formula & symmetry & case & theory & isochoric heat capacity [MJ/(m³ K)] \\
\hline
Cl6GeLi2O18 & R-3 & at 300 K & ML-DFT (r2SCAN) & 2.2 \\
Ca2Ga2S5 & Pbca & at 300 K & ML-DFT (r2SCAN) & 1.7 \\
ClSY & Pnma & at 300 K & ML-r²SCAN+rVV10 & 1.5 \\
Os3Se8Sr2 & C2/m & at 300 K & ML-DFT (r2SCAN) & 1.6 \\
In2Mg2Se5 & P-3m1 & at 300 K & ML-r²SCAN+rVV10 & 1.5 \\
AgCd2NaP4Y2 & P2_1 & at 300 K & ML-DFT (r2SCAN) & 1.8 \\
AlIn3Sb4 & I-42m & at 300 K & ML-r²SCAN+rVV10 & 1.2 \\
LiO9P3Sn & P-1 & at 300 K & ML-DFT (r2SCAN) & 2.0 \\
As8BeCd3Fr8Ge2 & P2_1/c & at 300 K & ML-r²SCAN+rVV10 & 1.2 \\
AgNd2RbS4 & Cmcm & at 300 K & ML-DFT (r2SCAN) & 1.5 \\
O5SrTi2 & C2 & at 300 K & ML-r²SCAN+rVV10 & 2.6 \\
As4GeMg2Sn & I-4 & at 300 K & ML-DFT (r2SCAN) & 1.5 \\